{"formula": "CaRh2Sb2", "sg": "No. 129", "xc": "ML-r²SCAN", "estimated band gap [eV]": 0.0}
{"formula": "ZrZnGaAl", "sg": "Pmmm", "xc": "ML-r²SCAN", "estimated band gap [eV]": 0.0}
{"formula": "Gd2Si4O11", "sg": "No. 2", "case": "O vacancy", "xc": "ML-DD-RSH-CAM", "remark": "further charges may be stable", "transition level above valence band (+1/0) [eV]": 4.8}
{"formula": "Zr2SnSi", "sg": "No. 187", "case": "neutral Si vacancy, at the Si-rich extreme", "xc": "ML-r²SCAN", "formation energy [eV]": 2.7}
{"formula": "amorphous Fe86B9Nb5", "xc": "ML-r²SCAN", "remark": "a learned potential made the glass", "formation energy [eV/atom]": 0.1}
{"formula": "non-crystalline Te46Se28Ge17Sb9", "xc": "ML-r2SCAN+rVV10", "remark": "a learned potential made the glass", "formation energy [eV/atom]": 0.0}
{"formula": "TaIn3BiTe8", "sg": "P1", "xc": "ML-HSE", "estimated band gap [eV]": 0.7}
{"formula": "CsZnF6", "sg": "No. 148", "xc": "ML-HSE", "electronic permittivity": 2.9}
{"formula": "amorphous C38Zr34Y28 oxynitride with 30% N", "xc": "ML-r2SCAN+rVV10", "remark": "a learned potential made the glass", "formation energy [eV/atom]": -2.7}
{"formula": "amorphous Pb60Hf40 oxide", "xc": "ML-r2SCAN+rVV10", "remark": "a learned potential made the glass", "Young's modulus [GPa]": 52}
{"formula": "Li2WS4", "sg": "R-3", "xc": "ML-r²SCAN", "static dielectric constant": 5.8}
{"formula": "NiMgP2O7", "sg": "No. 2", "case": "N atom occupying an O lattice site, at the chemical potential limit most favorable to the defect", "xc": "ML-r2SCAN with HSE06 band edges", "remark": "further charges may be stable", "formation energy with Fermi level in mid gap [eV]": 1.7}
{"formula": "Y4Au3Ge", "sg": "No. 38", "xc": "ML-r²SCAN", "resistivity at 300 K [μΩ cm]": 71}
{"formula": "Ga2BAs3", "sg": "Pmn21", "case": "(010) surface", "xc": "ML-RPBE", "adsorption energy of CO by RPBE [eV]": -0.3}
{"formula": "Li4Ca2GaNbS8", "sg": "P1", "xc": "ML-r²SCAN", "shear modulus [GPa]": 19}
{"formula": "KNbSe3", "sg": "No. 14", "xc": "ML-r2SCAN+rVV10 and PBEsol+U", "static dielectric constant": 19}